| Compound | Symmetry | Method | Reflectance (650 nm) [%] |
|---|---|---|---|
| CaCuZnAl | No. 216 | ML-DFT (r2SCAN) | 76 |
| HfNbIn | No. 62 | ML-DFT (r2SCAN) | 55 |
| Y2CuRu | No. 225 | ML-DFT (r2SCAN) | 55 |
| Pd5InO4 | No. 123 | ML-DFT (r2SCAN) | 41 |
| Ba2CuAu3Sb4 | No. 115 | ML-r2SCAN+rVV10 | 44 |
| SrCoAs2 | No. 63 | ML-DFT (r2SCAN) | 46 |
| Al9Zn3Pt2Au4 | Pmc21 | ML-DFT (r2SCAN) | 60 |
| Y8GeIn2 | C2/m | ML-DFT (r2SCAN) | 53 |
| Ba2NiAsP | No. 36 | ML-r2SCAN+rVV10 | 38 |
| Zr2Cu2In | No. 127 | ML-DFT (r2SCAN) | 54 |
| Sr2Al8CuTeAs4W2 | No. 25 | ML-DFT (r2SCAN) | 40 |
| V4Co5Ir | No. 123 | ML-DFT (r2SCAN) | 60 |
| La3Ga2Al3 | No. 63 | ML-DFT (r2SCAN) | 51 |
| BaAgS5 | C2/c | ML-r2SCAN+rVV10 | 14 |
| BaAl3Si2 | C2/m | ML-DFT (r2SCAN) | 52 |
| ScTi2Co9 | R-3m | ML-DFT (r2SCAN) | 61 |
| Sr5In6 | No. 187 | ML-DFT (r2SCAN) | 59 |
| MgErCuAu | No. 216 | ML-DFT (r2SCAN) | 76 |
| In2W | No. 139 | ML-DFT (r2SCAN) | 55 |
| Hf2CuPdGa2 | No. 6 | ML-DFT (r2SCAN) | 52 |
| GdZr7H16 | No. 156 | ML-DFT (r2SCAN) | 44 |
| Zr4GaC3 | No. 194 | ML-DFT (r2SCAN) | 50 |
| Ca2Zn4Ga3Si | No. 115 | ML-DFT (r2SCAN) | 52 |
| NiPdCuZn | F-43m | ML-DFT (r2SCAN) | 62 |
| Pd3CuIn2 | No. 123 | ML-DFT (r2SCAN) | 66 |
| TiNbRu2 | P4/mmm | ML-DFT (r2SCAN) | 55 |
| Be6Rh | No. 148 | ML-DFT (r2SCAN) | 50 |
| Y7Cr12B18 | No. 38 | ML-DFT (r2SCAN) | 50 |
| LaV2Ir2 | No. 139 | ML-DFT (r2SCAN) | 55 |
| Sr2Ni3AuSb4 | P-4m2 | ML-DFT (r2SCAN) | 45 |
| TmAuGa2 | No. 63 | ML-DFT (r2SCAN) | 57 |
| Ti2SnC | No. 166 | ML-DFT (r2SCAN) | 50 |